Crystal; Symmetry; Method; Electron effective mass [mₑ]
C₁₆H₁₇ClN₂O₃; P1̄; ML-r²SCAN+rVV10; 8.0
Cd₃Ti₂O₇; Cmc2₁; ML-r²SCAN+rVV10; 0.82
RbVO(PO4); P212121; ML-r²SCAN+U; 23.4
Na3CoTeSe3; R3m; ML-DFT-r2SCAN; 1.25